Machine-learning estimates, not calculations

Calculations on a V_Se vacancy paired with a Ni atom at an interstitial site in 2H-WSe2 with estimated HSE06 yield a neutral-state association energy of 1.15 eV.
With ML-predicted HSE06, we obtain for the Li_Zr-Ti_Hf complex in Hf0.5Zr0.5O2 in hafnia's polar orthorhombic form, with Hf and Zr in alternate (001) planes a binding energy for Li_Zr(-1) + Ti_Hf(0) → Li_Zr–Ti_Hf(-1) of 0.39 eV.
With surrogate HSE06, we obtain for interstitial Ni beside B substituting for Ga in β-Ga2O3 a binding energy (positive if they attract) (between neutral defects) of 0.71 eV.
Calculations on a single Zn atom replacing Y with Nb at a site normally held by Y as its nearest neighbour in bixbyite Y2O3 with surrogate HSE06 yield a binding energy of the +2 complex of 0.51 eV.
Calculations on In on Sn's site next to Sc on Sn's site in litharge-type SnO with surrogate HSE06 yield a binding energy for E_F pinned at the valence band's top of 0.26 eV.
With surrogate HSE06, we obtain for the I_O-H_i complex in monoclinic HfO2 a binding energy (positive if they attract) (between neutral defects) of 3.23 eV.
With ML-predicted HSE06, we obtain for interstitial copper paired with a copper atom at an interstitial site in diamond-cubic Ge a complex binding energy for total charge 0 of 0.05 eV.
With ML-estimated HSE06, we obtain for Lu occupying one Ga site adjacent to Sc on the Ga sublattice in wurtzite GaN a complex binding energy, Lu_Ga(0) + Sc_Ga(0) → Lu_Ga–Sc_Ga(0) of -0.01 eV.
With ML-HSE06, we obtain for the N_Si-Fe_i pair in diamond cubic Si (Fd-3m) a binding energy of the complex formed via N_Si(0) + Fe_i(+1) → N_Si–Fe_i(+1) of 1.02 eV.
With ML-predicted HSE06, we obtain for Ca substituting for Si and substitutional Na on the Si site side by side in β-Si3N4 an energy lowering upon pairing, Ca_Si(-1) + Na_Si(-1) → Ca_Si–Na_Si(-2) of 0.98 eV.
With surrogate HSE06, we obtain for In at a Si site next to a Si interstitial in SiGe, ordered as zinc blende (the real alloy is random) a binding energy of the +1 complex of 0.88 eV.
With ML-HSE06, we obtain for interstitial Cr beside Ba in place of one Zr atom in monoclinic ZrO2 a complex binding energy with E_F at the host's own trapped hole's level of -0.35 eV.
With ML-predicted HSE06, we obtain for Ge on Al's site next to Se on N's site in wurtzite AlN (P63mc) a complex binding energy for total charge 0 of 1.38 eV.
With estimated HSE06, we obtain for a carbon atom occupying an oxygen site next to substitutional gallium on the oxygen sublattice in wurtzite BeO a reaction energy gain for C_O(-2) + Ga_O(-3) → C_O–Ga_O(-5) of -1.6 eV.
Calculations on Sn substituting for W beside Al replacing a W atom in tungstenite (WS2) (P63/mmc) with surrogate HSE06 yield an energy released by the reaction Al_W(-1) + Sn_W(-1) → Al_W–Sn_W(-2) of -0.09 eV.
With ML-HSE06, we obtain for In on C's site next to Mg on C's site in C (Fd-3m) a binding energy (attraction positive) for In_C(-1) + Mg_C(0) → In_C–Mg_C(-1) of 5.71 eV.
Calculations on one Al atom in place of a host Ge atom in the first coordination shell of a single Ta atom replacing Ge in rutile GeO2 with ML-HSE06 yield a neutral complex dissociation energy of 3.99 eV.
Calculations on an extra, interstitial lithium atom beside lithium in place of one tin atom in cassiterite (SnO2) with ML-HSE06 yield a binding energy when E_F lies at mid-gap of 2.06 eV.
Calculations on Fe on Zn's site next to Ga on Zn's site in wurtzite ZnO (P63mc) with surrogate HSE06 yield a binding energy of the +1 complex of 0.02 eV.
With estimated HSE06, we obtain for Se on the O sublattice next to interstitial H in hafnon, HfSiO4 a binding energy (positive if they attract) (Se_O(+1) + H_i(+1) → Se_O–H_i(+2)) of -0.07 eV.
Calculations on Fe on B's site next to interstitial Cu in cubic BN with estimated HSE06 yield a pair binding energy (Fe_B(0) + Cu_i(+2) → Fe_B–Cu_i(+2)) of 0.83 eV.
With ML-HSE06, we obtain for Sr substituting for Si directly beside the K interstitial in alpha-quartz SiO2 (P3221) a binding energy of the pair in charge state +1 of 1.51 eV.
With ML-estimated HSE06, we obtain for N occupying one C site and an interstitial Be atom on neighbouring sites in 3C-SiC (F-43m) a pair binding energy (N_C(+1) + Be_i(+2) → N_C–Be_i(+3)) of -1.11 eV.
Calculations on the Ta_Al-Ta_Al complex in alpha-Al2O3 with ML-HSE06 yield a fixed-charge binding energy (q = -2) of 2.24 eV.
With ML-estimated HSE06, we obtain for a nearest-neighbor pair of a Ta atom occupying a Zn site and a Sr atom occupying an In site in InGaZnO4 (P2/m) (an ordered alloy) a binding energy with the Fermi level at mid-gap of 0.96 eV.
With ML-predicted HSE06 hybrid DFT, we obtain for vanadium in an interstitial position adjacent to P incorporated on the O sublattice in zirconium(IV) silicate (I4₁/amd) a pairing energy (energy cost of separating the pair) for P(O) (q = -1) + vanadiumᵢ (q = +1) ⇌ (P(O)–vanadiumᵢ) (q = 0) of 1.32 eV.
With estimated HSE06, we obtain for Cl on As's site next to Zr on Al's site in zinc-blende AlAs an energy lowering upon pairing, Cl_As(0) + Zr_Al(+1) → Cl_As–Zr_Al(+1) of 0.84 eV.
With ML-estimated HSE06, we obtain for the Na_La-Cu_i pair in hexagonal La2O3 (P-3m1) a binding energy (positive if they attract) (Na_La(-2) + Cu_i(+1) → Na_La–Cu_i(-1)) of 0.78 eV.
With estimated HSE06, we obtain for a complex of the Ga_In substitutional defect and Cd substituting for In at nearest-neighbour separation in bixbyite In2O3 a binding energy with the Fermi level at the conduction band's bottom of 0.05 eV.
Calculations on the Ca_Zn-C_i pair in zinc-blende ZnSe with ML-predicted HSE06 yield a binding energy (positive if they attract) (Fermi level at the valence band's top) of 0.36 eV.
With ML-HSE06, we obtain for one Nb atom in place of a host Ga atom with the Si-on-Ga substitution as its nearest neighbour in zinc-blende GaP a binding energy (positive if they attract) (Nb_Ga(+2) + Si_Ga(+1) → Nb_Ga–Si_Ga(+3)) of -0.66 eV.
With ML-estimated HSE06, we obtain for Ga on Zn's site next to Li on Zn's site in sphalerite ZnTe a binding energy (positive if they attract) (Fermi level at the conduction band's bottom) of 0.03 eV.